Estimates for ideal, clean interfaces

| crystal | functional | remark | work of separation [J/m²] |
|---|---|---|---|
| ScB$_{2}$(10$\bar{1}$1) covered by TaNi$_{2}$(110) | ML-predicted r2SCAN+rVV10 | - | 3.99 |
| hexagonal Si$_{3}$N$_{4}$(10$\bar{1}$0) covered by BaMg$_{2}$P$_{2}$(0001) | ML-predicted r2SCAN+rVV10 | - | 2.29 |
| Sr(001) on Ta2C(0001) (anti-CdI2 structure) | ML-predicted r2SCAN+rVV10 | this method has passed no lab check, and failed one on pairs that react | 1.87 |
| P2/c LuTaO4(010) on P21/m PbTi3O7(001) | ML-predicted r2SCAN+rVV10 | - | 1 |
| Ti(0001)/TaC(110) stack | ML-predicted r2SCAN+rVV10 | this method has passed no lab check, and failed one on pairs that react | 5.8 |
| CaCN$_{2}$(01$\bar{1}$2) covered by FePt(001) | ML-predicted r2SCAN+rVV10 | this method failed a lab check: work of separation | 1.21 |
| BeTe(111)A covered by Co$_{2}$MnSi(111) | ML-predicted r2SCAN+rVV10 | this method failed a lab check: work of separation | 2.33 |
| cubic SrZrO$_{3}$(100) covered by ScS(100) | ML-predicted r2SCAN+rVV10 | this method failed a lab check: work of separation | 1.02 |
| TiPtGe(100) covered by CoGa$_{3}$(001) | ML-predicted r2SCAN+rVV10 | this method failed a lab check: work of separation | 3.09 |
| I-42d AgGaTe2(101) on F-43m YNiSb(110) | ML-predicted r2SCAN+rVV10 | - | 1.32 |
| Cmcm SrSn(010) on I4/mmm Sr4As2O(101) | ML-predicted r2SCAN+rVV10 | this method failed a lab check: work of separation | 0.74 |
| Ga(010) on BaF2(110) (fluorite structure) | ML-predicted r2SCAN+rVV10 | this method failed a lab check: a work of adhesion's change between two substrates | 0.4 |